# A fitted model's guesses for real and hypothetical materials

* Cr2CSO8 in Cmc21, at 300 K: ML-r²SCAN volumetric heat capacity at constant volume 2.24 MJ/(m³ K)
* Sc2PdO4 in P4/ncc, temp. 300 K: ML-r²SCAN volumetric heat capacity at constant volume 2.57 MJ/(m³ K)
* pseudobrookite-type CoTi2O5, temp. 300 K: ML-r²SCAN+U volumetric heat capacity at constant volume 2.71 MJ/(m³ K)
* Na2ZrO3 in C2/m, temp. 300 K: ML-r²SCAN volumetric heat capacity at constant volume 2.77 MJ/(m³ K)
* BiCuO3 in Pnma, temp. 300 K: ML-r²SCAN volumetric heat capacity at constant volume 2.37 MJ/(m³ K)
* TlScS2 in C2/m, at 300 K: ML-r²SCAN volumetric heat capacity at constant volume 1.63 MJ/(m³ K)
* Ba2Ta2TiHgO10 in P6_3/mmc, temp. 300 K: ML-r²SCAN volumetric heat capacity at constant volume 2.32 MJ/(m³ K)
* BaSr3Pd8S12 in C2, at 300 K: ML-r²SCAN volumetric heat capacity at constant volume 1.74 MJ/(m³ K)
* K2Mn(PO4)2 in P-3, temp. 300 K: ML-r²SCAN+U volumetric heat capacity at constant volume 2.05 MJ/(m³ K)
* Sr4SiZr3O12 in P-1, temp. 300 K: ML-r²SCAN volumetric heat capacity at constant volume 2.50 MJ/(m³ K)
* LiYbSi2B2O9 in Cm, temp. 300 K: ML-r²SCAN volumetric heat capacity at constant volume 2.38 MJ/(m³ K)
* Sr3BiGaO6 in P21/c, at 300 K: ML-r²SCAN volumetric heat capacity at constant volume 2.29 MJ/(m³ K)
* K2P2TeO8 in P4bm, temp. 300 K: ML-r²SCAN volumetric heat capacity at constant volume 1.92 MJ/(m³ K)
* ScBO3 in C2/c, temp. 300 K: ML-r²SCAN+U volumetric heat capacity at constant volume 2.69 MJ/(m³ K)
* Ge4Te3Se in P2/c, temp. 300 K: ML-r²SCAN+rVV10 volumetric heat capacity at constant volume 1.57 MJ/(m³ K)
* NiTiF6 in Fm-3m, at 300 K: ML-r²SCAN+U volumetric heat capacity at constant volume 2.55 MJ/(m³ K)
* BaFeInO4 in Imma, at 300 K: ML-r²SCAN+U volumetric heat capacity at constant volume 2.20 MJ/(m³ K)
* CuHgPtO4 in Imma, temp. 300 K: ML-r²SCAN volumetric heat capacity at constant volume 2.57 MJ/(m³ K)
* Er2S3 in Pnma, temp. 300 K: ML-r²SCAN volumetric heat capacity at constant volume 1.84 MJ/(m³ K)
* BaSrCu2F8 in I-4, temp. 300 K: ML-r²SCAN volumetric heat capacity at constant volume 2.43 MJ/(m³ K)
* Ca16AcNd7Cl49F7 in P-1, temp. 300 K: ML-r²SCAN+rVV10 volumetric heat capacity at constant volume 1.53 MJ/(m³ K)
* MgGe2O5 in Pbam, temp. 300 K: ML-r²SCAN volumetric heat capacity at constant volume 2.95 MJ/(m³ K)
* BiZn2FeO6 in P-4b2, temp. 300 K: ML-r²SCAN+U volumetric heat capacity at constant volume 2.85 MJ/(m³ K)
* CaRuO4 in P2_1/c, temp. 300 K: ML-r²SCAN+U volumetric heat capacity at constant volume 2.38 MJ/(m³ K)
* Ba3Sc2O5Se in P4/mmm, temp. 300 K: ML-r²SCAN volumetric heat capacity at constant volume 1.93 MJ/(m³ K)
* BaYScS4 in Pnna, temp. 300 K: ML-r²SCAN+rVV10 volumetric heat capacity at constant volume 1.57 MJ/(m³ K)
* Th6AuSe16 in P2_1/c, temp. 300 K: ML-r²SCAN+rVV10 volumetric heat capacity at constant volume 1.61 MJ/(m³ K)
* Li3In(BO3)2 in P-1, at 300 K: ML-r²SCAN volumetric heat capacity at constant volume 2.73 MJ/(m³ K)
* ReTeSe in F-43m, temp. 300 K: ML-r²SCAN volumetric heat capacity at constant volume 1.69 MJ/(m³ K)
* Dy2MgSnSe6 in P2, at 300 K: ML-r²SCAN volumetric heat capacity at constant volume 1.62 MJ/(m³ K)
* ReO3Cl in P2/c, temp. 300 K: ML-r²SCAN+rVV10 volumetric heat capacity at constant volume 1.73 MJ/(m³ K)
* Ba6TeSe2S3 in C2/m, temp. 300 K: ML-r²SCAN+rVV10 volumetric heat capacity at constant volume 1.14 MJ/(m³ K)